Estimated by a model fitted to DFT

Calculations on LiPd(0001) [P-6m2] grown on In(110) [I4/mmm] with surrogate r²SCAN+rVV10 yield a W_sep of 2.28 J m⁻².
Calculations on Os(0001) on KCl(110) (rock salt structure) with surrogate r²SCAN+rVV10 (remark: this method failed a lab check: a work of adhesion's change between two substrates) yield a W_sep of 0.58 J m⁻².
With surrogate r²SCAN+rVV10, we obtain for Fd-3m ScNi2(111) on Fm-3m Li2Se(111) (remark: this method failed a lab check: work of separation) a W_sep of 1.11 J m⁻².
With surrogate r²SCAN+rVV10, we obtain for HoTl(110) [Pm-3m] grown on RbSmS2(10-14) [R-3m] (remark: this method failed a lab check: work of separation) a W_sep of 1.1 J m⁻².
Calculations on Li(110) bonded to NiSi(111) with surrogate r²SCAN+rVV10 (remark: this method has passed no lab check, and failed one on pairs that react) yield a W_sep of 2.21 J m⁻².
Calculations on Fm-3m LaMg3(111) on Pnnm RuSb2(110) with surrogate r²SCAN+rVV10 (remark: this method failed a lab check: work of separation) yield a W_sep of 2.57 J m⁻².
With surrogate r²SCAN+rVV10, we obtain for Bi(01-12) [R-3m] grown on PbO(100) [Pbcm] (remark: this method failed a lab check: work of separation) a W_sep of 0.29 J m⁻².
Calculations on P42/mnm CrO2(110) on Cmcm TaB(010) with surrogate r²SCAN+rVV10 yield a W_sep of 3.82 J m⁻².